Formula; Space group; Case; Theory; Remark; Result
Sc2FeRu; Fm-3m; -; ML-DFT-r2SCAN; -; plasma frequency 4.40 eV
Al4Sb3As; P21; Sb vacancy, in the growth that favours it most; ML-r2SCAN+rVV10 with HSE06 band edges; further charges may be stable; formation energy with Fermi level in mid gap 2.99 eV
Sr3CdO (110) surface; P4/mmm; -; ML-DFT-r2SCAN; -; work function 2.68 eV
Sr2LaO3Cl; P4/nmm; -; ML-DFT-r2SCAN; -; mean electron mass 0.61 electron masses
Cu6Zn3Sn3Se4S8; Cm; V on Sn's site; ML-r2SCAN with HSE06 band edges; further charges may be stable; transition level above valence band (0/-1) 0.63 eV
ScV2Ir3Si3; Cmcm; -; ML-DFT-r2SCAN; -; energy of formation -0.88 eV per atom
Hf2Au2Mg (201) surface; P4/mbm; -; ML-DFT-r2SCAN; -; work function 4.03 eV
orthorhombic Ca2SnO4(010) deposited on orthorhombic BaCu2Se2(100); -; -; ML-r2SCAN+rVV10; this method failed a lab check; work of separation 1.45 J/m²
Ge9RuPb3O23; Cmc21; -; ML-r2SCAN and HSE06; -; electronic permittivity 3.57
Ni4(PO4)3; I-42d; -; ML-DFT-HSE06; -; predicted band gap 0.05 eV
bilayer CrCu2Se4; -; -; ML-r2SCAN+rVV10; this method failed a lab check; work of separation 0.354 J/m²
LaGaSe3; C2/m; -; ML-DFT-HSE06; -; predicted band gap 1.69 eV